Estimates for ideal, clean interfaces

crystal; functional; remark; result
I41/amd WB(001) on Pnma Co2Si(100); ML-estimated r2SCAN+rVV10; -; work of interfacial separation 5.12 J/m^2
Cu (001)/IrO2 (110); ML-estimated r2SCAN+rVV10; this method has passed no lab check, and failed one on pairs that react; work of separation (WoS) 2.47 J/m^2